Estimates for ideal, clean interfaces

Within ML-predicted r²SCAN+rVV10, the Al3Sc (111)/Al-ended Ti2AlN (0001) (211 MAX type) interface (remark: this method has passed no lab check, and failed one on pairs that react) is found to have a work of separation of 2.4 J/m².
a Ba3As2O8 (01-12)/Li2AgSb (110) junction was studied in ML-predicted r²SCAN+rVV10, where its work of separation equals 0.8 J/m².
the Ag (111)/TiAl-ended Ti3AlN (001) (antiperovskite type) interface was studied in ML-predicted r²SCAN+rVV10 (remark: this method has passed no lab check, and failed one on pairs that react), where its work of separation equals 2.36 J/m².
a HfSi (110)/ThN (100) junction was studied in ML-predicted r²SCAN+rVV10, where its work of separation equals 1.84 J/m².
Within ML-predicted r²SCAN+rVV10, the Li (110)/CaMoO4 (001) (scheelite type) interface (remark: this method failed a lab check: a work of adhesion's change between two substrates) is found to have a work of separation of 1.21 J/m².
Within ML-predicted r²SCAN+rVV10, the Al (001)/V2O5 (001) (shcherbinaite type) interface (remark: this method failed a lab check: a work of adhesion's change between two substrates) is found to have a work of separation of 2.21 J/m².
a Zr (10-10)/Nb5Si3 (100) junction was studied in ML-predicted r²SCAN+rVV10, where its work of separation equals 3.96 J/m².
P63/mmc Ru(10-10) on P63/mmc TiSe(10-10) was studied in ML-predicted r²SCAN+rVV10, where its work of separation equals 3.33 J/m².
Within ML-predicted r²SCAN+rVV10, a Ti2AlN (0001)/TaIr3 (111) junction is found to have a work of separation of 5.77 J/m².
Pm-3m AuZn(110) on I41md NbP(101) was studied in ML-predicted r²SCAN+rVV10, where its work of separation equals 2.37 J/m².
a Rh (111)/Y5Si3 (0001) junction was studied in ML-predicted r²SCAN+rVV10, where its work of separation equals 4.29 J/m².
a Sr2B2O5 (001)/AlSb (110) junction was studied in ML-predicted r²SCAN+rVV10, where its work of separation equals 0.68 J/m².